Surrogate-model predictions for materials that may not exist.

When the Al₀.₇₅In₀.₂₅Sb–cadmium telluride heterointerface, pseudomorphic on InSb(110) is calculated with ML-HSE06 with spin–orbit coupling (remark: this method failed a lab check), the CBO (CdTe − In₀.₂₅Al₀.₇₅Sb) is -0.22 eV.
When the In₀.₃₁₂₅Ga₀.₆₈₇₅As₀.₈₁₂₅Sb₀.₁₈₇₅–In₀.₇₅Ga₀.₂₅As₀.₃₇₅P₀.₆₂₅ heterointerface, pseudomorphic on InP(001) is calculated with ML-HSE06 with spin–orbit coupling (remark: this method failed a lab check), the CBO (In₀.₇₅Ga₀.₂₅As₀.₃₇₅P₀.₆₂₅ − In₀.₃₁₂₅Ga₀.₆₈₇₅As₀.₈₁₂₅Sb₀.₁₈₇₅) is 0.09 eV.
We ran ML-HSE06 with spin–orbit coupling on InAs/CdS0.6875Se0.3125 on InP(001) (remark: this method failed a lab check) and found that its CBO (CdS₀.₆₈₇₅Se₀.₃₁₂₅ − InAs) is 0.23 eV.
When the Ga₀.₉₃₇₅Al₀.₀₆₂₅As–In₀.₁₈₇₅Ga₀.₈₁₂₅As₀.₁₈₇₅Sb₀.₈₁₂₅ heterointerface, pseudomorphic on InP(001) is calculated with ML-HSE06 with spin–orbit coupling (remark: this method failed a lab check), the CBO (In₀.₁₈₇₅Ga₀.₈₁₂₅As₀.₁₈₇₅Sb₀.₈₁₂₅ − Al₀.₀₆₂₅Ga₀.₉₃₇₅As) is 0.35 eV.
When In0.9375Ga0.0625As0.9375Sb0.0625/Al0.1875Ga0.8125Sb on InAs(001) is calculated with ML-HSE06 with spin–orbit coupling (remark: this method failed a lab check), the CBO (Al₀.₁₈₇₅Ga₀.₈₁₂₅Sb − In₀.₉₃₇₅Ga₀.₀₆₂₅As₀.₉₃₇₅Sb₀.₀₆₂₅) is 1.06 eV.
When the Al₀.₂₅In₀.₇₅P–AlP₀.₇₅As₀.₂₅ heterointerface, pseudomorphic on In₀.₁₂₅Al₀.₈₇₅As(110) is calculated with ML-HSE06 with spin–orbit coupling (remark: this method failed a lab check), the CBO (AlAs₀.₂₅P₀.₇₅ − In₀.₇₅Al₀.₂₅P) is -0.28 eV.
We ran ML-HSE06 with spin–orbit coupling on the silicon–Ge₀.₀₆₂₅Si₀.₉₃₇₅ heterointerface, pseudomorphic on Si₀.₂₅Ge₀.₇₅(001) (remark: this method failed a lab check) and found that its CBO (Si₀.₉₃₇₅Ge₀.₀₆₂₅ − Si) is 0.04 eV.
We ran ML-HSE06 with spin–orbit coupling on the Al₀.₀₆₂₅Ga₀.₉₃₇₅As₀.₅₆₂₅Sb₀.₄₃₇₅–In₀.₅Al₀.₅As₀.₆₈₇₅Sb₀.₃₁₂₅ heterointerface, pseudomorphic on InAs₀.₉₃₇₅P₀.₀₆₂₅(001) (remark: this method failed a lab check) and found that its CBO (In₀.₅Al₀.₅As₀.₆₈₇₅Sb₀.₃₁₂₅ − Al₀.₀₆₂₅Ga₀.₉₃₇₅As₀.₅₆₂₅Sb₀.₄₃₇₅) is 0.25 eV.
We ran ML-HSE06 with spin–orbit coupling on the Ga₀.₇₅In₀.₂₅Sb–MgTe₀.₁₂₅Se₀.₈₇₅ heterointerface, pseudomorphic on In₀.₅Ga₀.₅Sb(001) (remark: this method failed a lab check) and found that its CBO (MgSe₀.₈₇₅Te₀.₁₂₅ − In₀.₂₅Ga₀.₇₅Sb) is 0.62 eV.
When AlAs0.875P0.125/GaAs on Ge(001) is calculated with ML-HSE06 with spin–orbit coupling (remark: this method failed a lab check), the CBO (GaAs − AlAs₀.₈₇₅P₀.₁₂₅) is -0.02 eV.
When MgS0.4375Se0.5625/In0.3125Ga0.6875As0.8125P0.1875 on GaAs(001) is calculated with ML-HSE06 with spin–orbit coupling (remark: this method failed a lab check), the CBO (In₀.₃₁₂₅Ga₀.₆₈₇₅As₀.₈₁₂₅P₀.₁₈₇₅ − MgS₀.₄₃₇₅Se₀.₅₆₂₅) is -0.65 eV.
We ran ML-HSE06 with spin–orbit coupling on the cadmium sulfide–In₀.₀₆₂₅Ga₀.₉₃₇₅As₀.₈₁₂₅P₀.₁₈₇₅ heterointerface, pseudomorphic on InP(001) (remark: this method failed a lab check) and found that its CBO (In₀.₀₆₂₅Ga₀.₉₃₇₅As₀.₈₁₂₅P₀.₁₈₇₅ − CdS) is 0.21 eV.
We ran ML-HSE06 with spin–orbit coupling on the zinc oxide–Mg₀.₂₅Cd₀.₁₂₅Zn₀.₆₂₅O heterointerface, pseudomorphic on GaN(0001) (remark: this method failed a lab check) and found that its CBO (Mg₀.₂₅Cd₀.₁₂₅Zn₀.₆₂₅O − ZnO) is -0.01 eV.
We ran ML-HSE06 with spin–orbit coupling on In0.3125Ga0.6875P/In0.3125Al0.6875As on InAs(001) (remark: this method failed a lab check) and found that its CBO (In₀.₃₁₂₅Al₀.₆₈₇₅As − In₀.₃₁₂₅Ga₀.₆₈₇₅P) is 0.39 eV.
When Si0.25Ge0.75/Si0.4375Ge0.5625 on Si0.5Ge0.5(001) is calculated with ML-HSE06 with spin–orbit coupling (remark: this method failed a lab check), the CBO (Si₀.₄₃₇₅Ge₀.₅₆₂₅ − Si₀.₂₅Ge₀.₇₅) is -0.10 eV.
We ran ML-HSE06 with spin–orbit coupling on Zn0.375Cd0.625Se/Cd0.3125Mg0.6875S0.625Se0.375 on In0.4375Al0.5625As(110) (remark: this method failed a lab check) and found that its CBO (Cd₀.₃₁₂₅Mg₀.₆₈₇₅S₀.₆₂₅Se₀.₃₇₅ − Zn₀.₃₇₅Cd₀.₆₂₅Se) is 0.56 eV.
When GaAs0.125Sb0.875/GaAs0.6875Sb0.3125 on GaAs0.125Sb0.875(001) is calculated with ML-HSE06 with spin–orbit coupling (remark: this method failed a lab check), the CBO (GaAs₀.₆₈₇₅Sb₀.₃₁₂₅ − GaAs₀.₁₂₅Sb₀.₈₇₅) is -0.42 eV.
When Cd0.1875Mg0.8125S/In0.5Al0.5As0.25P0.75 on Al0.25Ga0.75As(110) is calculated with ML-HSE06 with spin–orbit coupling (remark: this method failed a lab check), the CBO (In₀.₅Al₀.₅As₀.₂₅P₀.₇₅ − Cd₀.₁₈₇₅Mg₀.₈₁₂₅S) is -0.07 eV.
We ran ML-HSE06 with spin–orbit coupling on the aluminum antimonide–cadmium selenide heterointerface, pseudomorphic on GaSb(001) (remark: this method failed a lab check) and found that its CBO (CdSe − AlSb) is -1.28 eV.
When the ZnTe₀.₅₆₂₅Se₀.₄₃₇₅–gallium arsenide heterointerface, pseudomorphic on AlAs(001) is calculated with ML-HSE06 with spin–orbit coupling (remark: this method failed a lab check), the CBO (GaAs − ZnSe₀.₄₃₇₅Te₀.₅₆₂₅) is -0.49 eV.
When the GaP₀.₄₃₇₅As₀.₅₆₂₅–gallium phosphide heterointerface, pseudomorphic on GaAs(001) is calculated with ML-HSE06 with spin–orbit coupling (remark: this method failed a lab check), the CBO (GaP − GaAs₀.₅₆₂₅P₀.₄₃₇₅) is -0.24 eV.
We ran ML-HSE06 with spin–orbit coupling on the Ga₀.₆₈₇₅In₀.₃₁₂₅As–Ga₀.₆₂₅In₀.₃₇₅As heterointerface, pseudomorphic on GaAs(001) (remark: this method failed a lab check) and found that its CBO (In₀.₃₇₅Ga₀.₆₂₅As − In₀.₃₁₂₅Ga₀.₆₈₇₅As) is -0.04 eV.
We ran ML-HSE06 with spin–orbit coupling on AlAs0.0625Sb0.9375/In0.25Ga0.75As0.4375Sb0.5625 on InP(001) (remark: this method failed a lab check) and found that its CBO (In₀.₂₅Ga₀.₇₅As₀.₄₃₇₅Sb₀.₅₆₂₅ − AlAs₀.₀₆₂₅Sb₀.₉₃₇₅) is -0.47 eV.
We ran ML-HSE06 with spin–orbit coupling on the Al₀.₈₁₂₅In₀.₁₈₇₅Sb–Al₀.₉₃₇₅In₀.₀₆₂₅Sb heterointerface, pseudomorphic on GaSb(001) (remark: this method failed a lab check) and found that its CBO (In₀.₀₆₂₅Al₀.₉₃₇₅Sb − In₀.₁₈₇₅Al₀.₈₁₂₅Sb) is 0.01 eV.